Surrogate-model predictions

Formula & Symmetry & Case & Functional & Result \\
\hline
wurtzite AlN & P63mc, No. 186 & As substitutional on N adjacent to an interstitial Co atom & ML-HSE06 & binding energy E_b (As_N[0] + Co_i[0] -> (As_N-Co_i)[0], positive means attraction) 0.48 eV \\
monoclinic HfO2 & - & Te substitutional on O adjacent to interstitial O & ML-predicted HSE06 & binding energy E_b (Te_O[0] + O_i[-2] -> (Te_O-O_i)[-2], positive means attraction) 0.83 eV \\
alpha-Al2O3 & - & Cu substitutional on Al adjacent to a La substitutional on Al & ML-estimated HSE06 & binding energy E_b (Cu_Al[-2] + La_Al[0] -> (Cu_Al-La_Al)[-2], positive means attraction) 0.35 eV \\
3C-SiC & F-43m & C on Si's site next to Ga on C's site & estimated HSE06 & binding energy E_b (C_Si[0] + Ga_C[-1] -> (C_Si-Ga_C)[-1], positive means attraction) 1.47 eV \\
beta-Ga2O3 & C2/m, No. 12 & W substitutional on Ga adjacent to an interstitial H atom & ML-predicted HSE06 & binding energy E_b (W_Ga[+1] + H_i[+1] -> (W_Ga-H_i)[+2], positive means attraction) -0.31 eV \\
hexagonal La2O3 & - & Fe substitutional on La adjacent to a Zr substitutional on La & surrogate HSE06 & binding energy E_b (Fe_La[+2] + Zr_La[+1] -> (Fe_La-Zr_La)[+3], positive means attraction) 0.14 eV \\
zircon-type HfSiO4 & - & Cd substitutional on Hf adjacent to an interstitial Ni atom & ML-HSE06 & binding energy E_b (E_F at midgap, positive means attraction) 1.4 eV \\
diamond cubic Si & Fd-3m & interstitial K next to interstitial Si & ML-predicted HSE06 & binding energy E_b (K_i[+1] + Si_i[+2] -> (K_i-Si_i)[+3], positive means attraction) -0.37 eV \\